Predictions of a model fitted to DFT for real and hypothetical materials (not first-principles results):

monoclinic ScTaCrGeO9 (Pc) was studied in ML-r²SCAN+rVV10, where its predicted band gap equals 1.16 eV.